Surrogate-model predictions

Te on O's site next to interstitial Co in monoclinic HfO2 [P21/c] was studied in ML-hybrid DFT (HSE06), where its pairing energy for n-type limit, EF = Ec (positive if bound) equals 0.66 eV.